Predictions of a model fitted to DFT (not simulated directly).

compound; space group; case; theory; remark; result
CaAu₄Al; P4/mmm; (001) surface plane; ML-DFT (r2SCAN); -; surface energy 0.90 J/m²
NbSe₂/phosphorene monolayer junction; -; -; ML-r²SCAN+rVV10 with HSE06 band edges; this method failed a lab check; electron barrier 1.33 eV
Ba₂CaAl₂Ge₂; R-3m; (0001) surface plane; an ML model of the study of adsorption in HSE06+D4 (starting from r²SCAN's structures); -; adsorption energy of O by HSE06+D4 -1.81 eV
SrSn₅Te₆; C2/m; (10-1) surface plane; ML-r²SCAN+rVV10; -; ionization energy 4.30 eV
amorphous Si22Ga4Te74; -; -; ML-r²SCAN+D3; a learned potential made the glass; estimated gap without tail states 1.20 eV
Cd₃Se₂O; Cc; -; ML-DFT (r2SCAN); without LO-TO splitting; highest zone-center phonon 411 cm⁻¹
a-Y₀.₆₈Si₀.₃₂O₁.₆₆; -; -; an ML model of a learned potential; -; density 4.42 g/cm³
RuB₂ on a ZnSe(001) substrate; -; -; ML-DFT (r2SCAN); -; interface energy 1.82 J/m²
Mg₂CdSi₁₅SbP₅; I2₁2₁2₁; Nb on the Si site (Nb_Si); ML-DD-RSH-CAM; further charges may be stable; transition level above valence band (0/-1) 1.07 eV
Sc₁₈Zn₂Te₆Pd; Cm; -; ML-DFT (r2SCAN); -; estimated band gap 0.00 eV
a-SiO₂/(Ho,Ta)O_x/a-HfO₂ (Ho:Ta = 75:25 in the interlayer); -; -; ML-DFT (r2SCAN); "a learned potential made the glass; this method failed a lab check; the HfO2 is largely crystalline"; threshold shift -0.235 V
Cs₂Sr₂Ca₂N₃; P-6m2; (20-21) surface plane; ML-DFT (r2SCAN); -; work function 2.03 eV
amorphous SiO2/HfO2 with an oxide layer of 50% Dy and 50% In, at 3.6×10¹⁴ cations/cm²; -; -; ML-DFT (r2SCAN); "a learned potential made the glass; this method failed a lab check; the HfO2 is largely crystalline"; threshold shift -0.249 V
MnHfO₃; Pnma; (102) surface plane; ML-r²SCAN+U; -; ionization energy 5.17 eV
Zr3Ge; P42/n; (110) surface; ML-DFT (r2SCAN); -; work function 3.37 eV
YNiF₅; C2/c; at T = 300 K; ML-r²SCAN+U; -; isotopically pure lattice thermal conductivity 3.3 W/(m K)
lanthanum orthotantalate; P2₁/c; N on the O site (N_O); ML-r²SCAN with HSE06 band edges; further charges may be stable; transition level above valence band (+1/0) 1.89 eV
InHSO; P63mc; H and In on each other's sites, charge: 0; ML-DFT (r2SCAN); -; energy to exchange two nearby atoms 2.57 eV
Pt₁₀Au₂₂Hf₁₅; Pm; -; ML-DFT (r2SCAN); -; formation energy -0.78 eV per atom
barium hydroxide bromide; Pnma; Cl on the O site (Cl_O); ML-DD-RSH-CAM; further charges may be stable; transition level above valence band (+1/0) 5.34 eV
Ca(BF₄)F; C2/c; -; ML-DFT (r2SCAN); without LO-TO splitting; highest zone-center phonon 1085 cm⁻¹
yttrium vanadate; I4₁/a; Zr on the Y site (Zr_Y); ML-r²SCAN with HSE06 band edges; further charges may be stable; transition level above valence band (+1/0) 3.32 eV
a-Zn₀.₇₅Ba₀.₂₅Ox; -; -; ML-r²SCAN with HSE06's shift; "a learned potential made the glass; this method failed a lab check"; estimated Tauc gap 2.65 eV
LaYSe₃; Cmcm; (011) surface plane, from the bulk band edges; ML-r²SCAN+rVV10; -; ionization energy 5.89 eV